Estimates for ideal, clean interfaces

According to ML-r2SCAN+rVV10, a Mo3Al2C(110)/perovskite CaSnO3(100) stack (remark: this method failed a lab check: work of separation) has a work of separation of 2.89 J/m^2. At the ML-r2SCAN+rVV10 level, a TiTc(110)/TiSe(10-10) stack shows a work of separation of 2.72 J/m^2. According to ML-r2SCAN+rVV10, CuAu(101)/HfC(110) (remark: this method has passed no lab check, and failed one on pairs that react) has a work of separation of 3.64 J/m^2. According to ML-r2SCAN+rVV10, a TaSe3(001)/MgSiN2(010) stack (remark: this method failed a lab check: work of separation) has a work of separation of 0.55 J/m^2.